Compound, Theory, Remark, ε_s
glassy titanium hafnium oxide (Hf/(Ti+Hf) = 0.26), ML-r2SCAN, a learned potential made the glass, 27.3
"glassy Sn–Ag–Te–Se (24 at.% Sn, 11 at.% Ag, 13 at.% Te and 52 at.% Se)", ML-r2SCAN, a learned potential made the glass, 20.8
amorphous Hf73Ni10Sc9Ti8 oxide, ML-r2SCAN, a learned potential made the glass, 19.7
amorphous Si47As17Te36, ML-r2SCAN, a learned potential made the glass, 12.8
"glassy Si-Ti-La-O-N (cation ratio Si:Ti:La = 64:24:12, N/(N+O) = 0.27)", ML-r2SCAN, a learned potential made the glass, 11.3
"glassy Si-Ba-Al-O-N (cation ratio Si:Ba:Al = 74:20:6, N/(N+O) = 0.44)", ML-r2SCAN, a learned potential made the glass, 8.8
"glassy Al–Sb–Te–Se (6 at.% Al, 30 at.% Sb, 23 at.% Te and 41 at.% Se)", ML-r2SCAN, a learned potential made the glass, 30.4
glassy Zr₀.₄La₀.₂₇Ta₀.₁₉Ti₀.₁₄Ox, ML-r2SCAN, a learned potential made the glass, 23.5
"glassy As–Sb–Se–S (3 at.% As, 43 at.% Sb, 7 at.% Se and 47 at.% S)", ML-r2SCAN, a learned potential made the glass, 22.1
glassy Zn₀.₃₇Ga₀.₂₆In₀.₂₄Al₀.₁₃Ox, ML-r2SCAN, a learned potential made the glass, 12.6
glassy AlCaOx (Al:Ca = 79:21), ML-r2SCAN, a learned potential made the glass, 9.2
"glassy La–Al–Te (55 at.% La, 11 at.% Al and 34 at.% Te)", ML-r2SCAN, a learned potential made the glass, 21.7
"glassy Ge–Te–Se (27 at.% Ge, 62 at.% Te and 11 at.% Se)", ML-r2SCAN, a learned potential made the glass, 23.6
glassy ZrPOx (Zr:P = 85:15), ML-r2SCAN, a learned potential made the glass, 19.6
"glassy Ge–Si–S (44 at.% Ge, 29 at.% Si and 27 at.% S)", ML-r2SCAN, a learned potential made the glass, 15.5
glassy Zr₀.₇₃Al₀.₁₈Y₀.₀₅Hf₀.₀₄Ox, ML-r2SCAN, a learned potential made the glass, 21.0
glassy TiSrOx (Ti:Sr = 91:9), ML-r2SCAN, a learned potential made the glass, 29.9
glassy hafnium titanium oxide (Ti/(Hf+Ti) = 0.2), ML-r2SCAN, a learned potential made the glass, 20.8
"glassy Hf–Te–S (32 at.% Hf, 51 at.% Te and 17 at.% S)", ML-r2SCAN, a learned potential made the glass, 20.1
glassy La₀.₄₄Si₀.₃₇Hf₀.₁₃Ti₀.₀₆Ox, ML-r2SCAN, a learned potential made the glass, 15.6
amorphous La50Hf41Sr9 oxide, ML-r2SCAN, a learned potential made the glass, 21.6
glassy Hf₀.₅₂La₀.₄₁Y₀.₀₇Ox, ML-r2SCAN, a learned potential made the glass, 21.7
"glassy Si-Al-La-O-N (cation ratio Si:Al:La = 58:26:16, N/(N+O) = 0.59)", ML-r2SCAN, a learned potential made the glass, 11.6
"glassy Ag–N–H (72 at.% Ag, 6 at.% N and 22 at.% H, mass density 2.388 g cm⁻³)", ML-r2SCAN, a learned potential made the glass, 18.3
amorphous Si67Zr19Al8Na6 oxide, ML-r2SCAN, a learned potential made the glass, 6.20
amorphous Cu64Ge28Ta8 oxide, ML-r2SCAN, a learned potential made the glass, 11.7
"glassy Ge–As–Te–Se (21 at.% Ge, 8 at.% As, 7 at.% Te and 64 at.% Se)", ML-r2SCAN, a learned potential made the glass, 9.2
glassy Al₀.₆Y₀.₂₉Si₀.₁₁Ox, ML-r2SCAN, a learned potential made the glass, 10.7
glassy aluminum yttrium oxide (Y/(Al+Y) = 0.43), ML-r2SCAN, a learned potential made the glass, 12.9
"glassy germanium hafnium silicon oxide (Hf/(Ge+Hf+Si) = 0.05, Si/(Ge+Hf+Si) = 0.05)", ML-r2SCAN, a learned potential made the glass, 5.94
glassy Sn₀.₃₁Ga₀.₂₃Zn₀.₂₄Zr₀.₂₂Ox, ML-r2SCAN, a learned potential made the glass, 15.6
glassy Ti₀.₅₉Te₀.₂₄Al₀.₁₇Ox, ML-r2SCAN, a learned potential made the glass, 22.0